Rough figures, taken from calculations and perturbed at random

AlN, pair made of a Si substitutional on Al and interstitial N by approximate HSE06 hybrid DFT → association energy (E_F = E_v + E_g/2, positive = bound) 1.16 eV
GaAs, pair made of a Ga-on-As antisite defect and an As vacancy defect by approximate HSE06 hybrid DFT (remark: Ga_As–v_As can rearrange into a lower defect; v_As can rearrange into a lower defect) → association energy (neutral defects, positive = bound) 0.73 eV
4H-SiC, pair made of an As substitutional on Si and a Si vacancy defect by approximate HSE06 hybrid DFT (remark: As_Si–v_Si can rearrange into a lower defect; v_Si can rearrange into a lower defect) → association energy (As_Si^1+ + v_Si^2- -> (As_Si–v_Si)^1-, positive = bound) 1.25 eV
GaN, pair made of a Fe substitutional on Ga and a N vacancy defect by approximate HSE06 hybrid DFT → association energy (neutral defects, positive = bound) 1.85 eV
zinc-blende CdTe (F-43m), Cl on Te's site next to Na on Cd's site by approximate HSE06 hybrid DFT → association energy (Cl_Te^1+ + Na_Cd^1- -> (Cl_Te–Na_Cd)^0, positive = bound) 0.49 eV
alpha-quartz SiO2 (P3221), Ga on Si's site next to N on O's site by approximate HSE06 hybrid DFT → association energy (Ga_Si^1- + N_O^1- -> (Ga_Si–N_O)^2-, positive = bound) -1.78 eV
ordered Hf0.5Zr0.5O2 (Pc), pair made of a Ga substitutional on Hf and a Ga substitutional on Hf, atomically ordered alloy by approximate HSE06 hybrid DFT (remark: the host may rearrange around Ga_Hf–Ga_Hf(+1); a lower state of Ga_Hf–Ga_Hf(+1) may be missing; the host may rearrange around Ga_Hf(+1)) → association energy (Ga_Hf^0 + Ga_Hf^1+ -> (Ga_Hf–Ga_Hf)^1+, positive = bound) 1.94 eV
cubic BAs (F-43m), pair made of a Be substitutional on B and a C substitutional on As by approximate HSE06 hybrid DFT → association energy (Be_B^1- + C_As^1- -> (Be_B–C_As)^2-, positive = bound) -0.18 eV